AsBe2P3Si2 (No. 5), lithium-on-beryllium substitution (Li_Be), growth conditions most conducive to defect formation by ML-r²SCAN with HSE06 band edges (remark: further charges may be stable) -> formation energy for EF in the middle of the band gap 1.1 eV
NiRh3Ti4 (No. 123) by ML-r2SCAN -> shear modulus μ 46 GPa
AsITh (No. 129), sulfur-on-iodine substitution (S_I), growth conditions most conducive to defect formation by ML-r²SCAN+rVV10 with HSE06 band edges (remark: further charges may be stable) -> formation energy for EF in the middle of the band gap 0.7 eV
MgPd/InGaP2(001) contact by ML-r2SCAN -> interfacial energy per unit area (γ_int) 0.5 J m⁻²
hexagonal Sr(0001) contact on rock-salt LuN(100) by ML-r²SCAN+rVV10 with HSE06 band edges (remark: this method failed a lab check) -> barrier height ΦBn -0.2 eV
interface of LaxBi1−xLuO3 (x = 0.5) with KNbxSb1−xO3 (x = 0.75) on a (001) PrScO3 substrate by an ML model of a dielectric-dependent hybrid+SOC (remark: this method failed a lab check) -> valence band offset (La0.5Bi0.5LuO3 relative to KNb0.75Sb0.25O3) 1.1 eV
Ba2Na5PW4O19 (P-1) by ML-r2SCAN -> ΔEf -2.5 eV/atom
cubic Mo3Si(100) contact on orthorhombic SrSi6N8(100) by ML-r²SCAN+rVV10 with HSE06 band edges (remark: this method failed a lab check) -> barrier height ΦBn 1.8 eV
BaSr4Au2O8 (I4/mmm), Au on Ba's site by ML-HSE06 (remark: further charges may be stable) -> (0/-1) acceptor level above the valence band 1.4 eV
C12H19Cl3N2O (No. 1) by ML-r²SCAN+rVV10 -> mh* 10 m_0
CaF6Pt (No. 148), fluorine self-interstitial (F_i) by ML-HSE06 (remark: further charges may be stable) -> (0/-1) acceptor level above the valence band 1.9 eV
IrLa2Si(010) slab (No. 38) by ML-RPBE -> O adsorption energy (RPBE) -2.3 eV
MnNi6Rh5(121) slab (No. 71) by ML-r2SCAN -> vacuum work function 4.9 eV
LaNO4 (No. 14), interstitial aluminum atom (Al_i) by an ML model of the study of a defect (r²SCAN, against HSE06's band edges) (remark: further charges may be stable) -> defect formation energy at mid-gap under the most favorable growth conditions 4.0 eV
Li2MgSe4Sn (No. 19) by ML-HSE06 -> predicted band gap 2.8 eV
Zr5Rh4Zn (P4/mmm), (110) surface by ML-r2SCAN -> surface energy 1.6 J m⁻²
FrCs2Be6Br15 (P-42c) by ML-r²SCAN+rVV10 -> mh* 7 m_0
Ge2LaPtSr (No. 12) by ML-r2SCAN -> ΔEf -1.0 eV/atom
GaRbTe2(111) slab (No. 12) by ML-r²SCAN+rVV10 -> surface energy 0.3 J m⁻²
BaSnF6 (Fm-3m), (211) surface by ML-r²SCAN+rVV10 -> ionization potential 8.6 eV
Pt3Sn(111) deposited on ZrSiO4(101) (zircon structure) by ML-r²SCAN+rVV10 with HSE06 band edges -> barrier height ΦBn 3.5 eV
AgCuI2 (Ibam) by ML-HSEsol (remark: without LO-TO splitting) -> ω_max(Γ) 172 cm⁻¹
B9Dy2In6V (No. 51) by ML-r2SCAN -> incompressibility 101 GPa
bcc Ta, dilute Al solute by ML-r2SCAN -> solution energy relative to the elemental solute -0.4 eV
Sc2Zn (No. 166) by ML-r2SCAN -> plasma frequency ωp 2.5 eV
zinc-blende ZnTe(110) covered by rhombohedral Bi2Te3(0001), lattice match 2 by ML-r²SCAN+rVV10 with HSE06 band edges -> valence band offset (Bi2Te3 relative to ZnTe) -0.1 eV
Ga2O8Si2Sr (No. 15), lithium-on-strontium substitution (Li_Sr) by ML-HSE06 (remark: further charges may be stable) -> (0/-1) acceptor level above the valence band 0.9 eV
KSrAlF6 (P4/mmm), at 300 K by ML-r2SCAN -> isotopically pure lattice thermal conductivity 1.7 W/mK
BiNa2O6Ta (No. 14), interstitial tantalum diffusion, ion charge: 3, path: the easiest by ML-r²SCAN on a learned potential's paths -> migration barrier 2.2 eV
AgBaBiP (No. 129) by ML-r²SCAN+rVV10 -> ΔEf -0.6 eV/atom
Al3Zr on amorphous SiO2 by ML-r2SCAN (remark: a learned potential made the glass; this method failed a lab check) -> eWF 4.0 eV
CaAl2Pt16Rh9 (Aem2), (100) surface by ML-r2SCAN -> vacuum work function 4.6 eV